crystal & functional & remark & interfacial work of separation [J/m^2] \\
\hline
Ni (111) on top of ruthenium diboride-structured OsB₂ (110) & ML-r2SCAN+rVV10 & this method failed a lab check & 4.34 \\
Os (0001) on top of anti-rutile-structured Ti₂N (111) & ML-r2SCAN+rVV10 & this method failed a lab check & 4.27 \\
Al (111) on top of anti-anatase-structured Mo₂N (100) & ML-r2SCAN+rVV10 & this method failed a lab check & 2.89 \\
Ir (111) on top of Co2Si-structured Ni₂Si (100) & ML-r2SCAN+rVV10 & this method failed a lab check & 4.21 \\
Cu (111) on top of orthorhombic perovskite-structured LaInO₃ (100) & ML-r2SCAN+rVV10 & this method failed a lab check & 1.37 \\
Rh (001) on top of ζ-Fe2N-structured Mo₂C (111) & ML-r2SCAN+rVV10 & this method failed a lab check & 4.59 \\
Al (111) on top of monazite-structured LaPO₄ (001) & ML-r2SCAN+rVV10 & this method failed a lab check & 0.64 \\
Nb (110) on top of fluorite-structured SrF₂ (110) & ML-r2SCAN+rVV10 & this method failed a lab check & 0.66 \\
AgMg (110) on top of CrB-structured NbB (010) & ML-r2SCAN+rVV10 & this method failed a lab check & 2.75 \\
RuAl (110) on top of monazite-structured LaPO₄ (001) & ML-r2SCAN+rVV10 & this method failed a lab check & 0.90 \\
Ca (111) on top of δ-MoN-structured MoN (10−11) & ML-r2SCAN+rVV10 & this method failed a lab check & 2.50 \\
Bi(0001) on TiB(210) (FeB structure) & ML-r2SCAN+rVV10 & this method failed a lab check & 1.37 \\
Fe(110) on B2O3(01−11) (trigonal boria structure) & ML-r2SCAN+rVV10 & this method failed a lab check & 0.71 \\
Co (0001) on top of Ti-terminated 211 MAX-structured Ti₂SC (0001) & ML-r2SCAN+rVV10 & this method failed a lab check & 4.74 \\
Au(111) on ScN(001) (rock salt structure) & ML-r2SCAN+rVV10 & this method failed a lab check & 1.34 \\
Rh (001) on top of TaN-terminated ε-Fe2N-structured Ta₂N (−12−11) & ML-r2SCAN+rVV10 & this method failed a lab check & 5.33 \\
CuAu(101) on Ti-ended CaTiO3(010) (orthorhombic perovskite structure) & ML-r2SCAN+rVV10 & this method failed a lab check & 0.99 \\
Pd (001) on top of TaN-terminated ε-Fe2N-structured Ta₂N (10−11) & ML-r2SCAN+rVV10 & this method failed a lab check & 3.69 \\
AgMg (110) on top of TiO2-terminated cubic perovskite-structured SrTiO₃ (001) & ML-r2SCAN+rVV10 & this method failed a lab check & 1.35 \\
CuAu (101) on top of Ga₂O₃ (010) (β-gallia type) & ML-r2SCAN+rVV10 & this method failed a lab check & 1.45 \\
Cu₃Au (111) on top of lithium metasilicate-structured Li₂SiO₃ (100) & ML-r2SCAN+rVV10 & this method failed a lab check & 0.51 \\
Cu (001) on top of ζ-Fe2N-structured Mo₂C (110) & ML-r2SCAN+rVV10 & this method failed a lab check & 3.47 \\
Cr (110) on top of rutile-structured IrO₂ (100) & ML-r2SCAN+rVV10 & this method failed a lab check & 4.65 \\
Nb(110) on Ca-ended CaTiO3(010) (orthorhombic perovskite structure) & ML-r2SCAN+rVV10 & this method failed a lab check & 1.50 \\
Pb (111) on top of rock salt-structured KBr (110) & ML-r2SCAN+rVV10 & this method failed a lab check & 0.26 \\
Ba(110) on N-ended MoN(11−20) (δ-MoN structure) & ML-r2SCAN+rVV10 & this method failed a lab check & 1.81 \\
Pt (111) on top of S-terminated 211 MAX-structured Ti₂SC (0001) & ML-r2SCAN+rVV10 & this method failed a lab check & 1.95 \\
Zn (0001) on top of fluorite-structured PbF₂ (110) & ML-r2SCAN+rVV10 & this method failed a lab check & 0.40 \\
Cu(001) on LiYF4(112) (scheelite structure) & ML-r2SCAN+rVV10 & this method failed a lab check & 0.48 \\
CuZn(110) on Ru-ended RuSi(111) (caesium chloride structure) & ML-r2SCAN+rVV10 & this method failed a lab check & 2.84 \\
Na(110) on BaO(110) (rock salt structure) & ML-r2SCAN+rVV10 & this method failed a lab check & 0.71 \\
Na (110) on top of ZrO₂ (001) (baddeleyite type) & ML-r2SCAN+rVV10 & this method failed a lab check & 0.85 \\